Neural-network predictions for real and hypothetical materials (not first-principles results)

ML-DFT (r2SCAN) predicts that AuAl<sub>5</sub>Si<sub>4</sub> (Pmma, no. 51) has a ρ·λ of 26 ×10⁻¹⁶ Ω m².